Calculated results with some random noise added

| compound | space group | system | theory | remark | result |
|---|---|---|---|---|---|
| BAs | F-43m | Si hopping via vacancies, zinc-blende, on B's site, paired with a vacancy of B, charge -2 | approximate HSE06 | - | energy barrier for diffusion (excluding formation) (in all three dimensions) 3.79 eV |
| α-Al2O3 | - | interstitial Mn atom in the +1 charge state | approximate r2SCAN | At the highest saddle the closed shell isn't the lowest electronic state; If the spin changes on the way, to 4 unpaired electrons, the barrier in r2SCAN could be as low as 2.69 eV; If the spin changes on the way, to 4 unpaired electrons, the barrier in HSE06 could be as low as 2.47 eV; If the spin changes on the way, to 2 unpaired electrons, the barrier in r2SCAN in the smaller cell could be as low as 3.43 eV | migration barrier (within the (0 0 1) plane) 4.82 eV |
| BN | F-43m | interstitial ruthenium diffusion, zinc-blende, charge +2 | approximate r2SCAN | - | kinetic barrier to long-range diffusion (in all three dimensions) 3.67 eV |
| InGaAs2 | - | Pd_i with charge 0, ordered zinc-blende | approximate r2SCAN | - | migration barrier (within the (0 0 1) plane) 0.27 eV |
| HfO2 | Pca21 | Sn_i^+4, polar orthorhombic | approximate r2SCAN | r2SCAN's barrier changed by +0.41 eV from the smaller supercell to the larger, so it may not be converged in the cell's size | migration barrier (along [0 0 1]) 2.52 eV |
| germanium | - | +1 state of H atom at an interstitial site | approximate r2SCAN | - | migration barrier (in all three dimensions) 0.01 eV |
| CaF2 | Fm-3m | Cl(F) diffusing via V(F), q = +1, fluorite-type | approximate r2SCAN | - | rate-limiting migration barrier (in all three dimensions) 0.7 eV |
| LiTaO3 | R3c | interstitial S in the -2 charge state, rhombohedral | approximate r2SCAN | In r2SCAN a form with the displaced host atom further from the guest, or the host further rearranged, lies up to 0.3 eV below the lowest compact form; The lowest form's or the saddle's largest moves, in the smaller cell and then in HSE06, add up to over 0.8 Å, so HSE06's value is less sure | energy barrier for diffusion (excluding formation) (along [1 -1 -1]) 0.8 eV |
| La2O3 | P-3m1 | Br migration by the interstitial mechanism, hexagonal, charge -1 | approximate HSE06 | - | migration enthalpy (within the (0 0 1) plane) 1.33 eV |
| ZrO2 | No. 14 | interstitial vanadium diffusion, monoclinic, q = +5 | approximate r2SCAN | - | Em along [1 0 1] 2.42 eV |
| Si2N2O | - | S in interstitial configuration with charge 0, orthorhombic | approximate r2SCAN | - | long-range migration barrier (along [0 0 1]) 0.37 eV |
| Cu2O | Pn-3m | Br on interstitial sites with charge -1, cuprite | approximate r2SCAN | The lowest form's or the saddle's largest moves, in the smaller cell and then in HSE06, add up to over 0.8 Å, so HSE06's value is less sure | hopping barrier for long-range diffusion (in all three dimensions) 0.2 eV |
| ZnTe | - | Al interstitial in the +3 charge state, zinc-blende | approximate HSE06 | In r2SCAN a form with the displaced host atom further from the guest, or the host further rearranged, lies up to 0.5 eV below the lowest compact form | kinetic barrier to long-range diffusion (in all three dimensions) 0.54 eV |
| ZnSe | - | B interstitial, q = +3, zinc-blende | approximate r2SCAN | - | long-range migration barrier (in all three dimensions) 1.27 eV |
| Ga2O3 | - | N on interstitial sites [+3], β-phase | approximate r2SCAN | - | kinetic barrier to long-range diffusion (along [0 1 0]) 0.62 eV |
| bcc Nb | - | interstitial N | approximate r2SCAN | - | migration barrier (in all three dimensions) 1.58 eV |
| wurtzite ZnO | - | La atom at an interstitial site in the +3 charge state | approximate r2SCAN | In r2SCAN a form with the displaced host atom further from the guest, or the host further rearranged, lies up to 0.5 eV below the lowest compact form | rate-limiting migration barrier (in all three dimensions) 1.23 eV |
| zinc-blende AlAs | - | Si interstitial with charge 0 | approximate r2SCAN | At the highest saddle the closed shell isn't the lowest electronic state; If the spin changes on the way, to 2 unpaired electrons, the barrier in r2SCAN could be as low as 0.52 eV | migration barrier (in all three dimensions) 0.52 eV |
| rhombohedral LaAlO3 | - | Ta on interstitial sites carrying total charge +2, unpaired electrons: 1 | approximate HSE06 | - | energy barrier for diffusion (excluding formation) (in all three dimensions) 1.35 eV |
| HfZrO4 | Pc | Ag migration by the interstitial mechanism, ordered ferroelectric, charge +1 | approximate r2SCAN | - | hopping barrier for long-range diffusion (along [1 0 0]) 1.16 eV |
| SnO | - | Zr atom at an interstitial site in charge state +2, tetragonal | approximate r2SCAN | In r2SCAN a form with the displaced host atom further from the guest, or the host further rearranged, lies up to 0.6 eV below the lowest compact form; The lowest form's or the saddle's largest moves, in the smaller cell and then in HSE06, add up to over 0.8 Å, so HSE06's value is less sure | rate-limiting migration barrier (within the (0 0 1) plane) 1.66 eV |
| orthorhombic YF3 | - | O atom at an interstitial site in the -2 charge state | approximate HSE06 | - | hopping barrier for long-range diffusion (within the (1 0 0) plane) 1.49 eV |
| GaP | F-43m | interstitial Co atoms, q = 0, zinc-blende, unpaired electrons: 1 | approximate HSE06 | The search reached its limit of time before it had tried every likely hop, so a lower path is likelier than usual | long-range migration barrier (in all three dimensions) 0.34 eV |
| crystalline InGaZnO4, with Ga and Zn ordered in rows | - | Sb atom at an interstitial site in charge state +5 | approximate r2SCAN | In r2SCAN a form with the displaced host atom further from the guest, or the host further rearranged, lies up to 0.8 eV below the lowest compact form; The lowest form's or the saddle's largest moves, in the smaller cell and then in HSE06, add up to over 0.8 Å, so HSE06's value is less sure | long-range migration barrier (along [0 1 0]) 2.5 eV |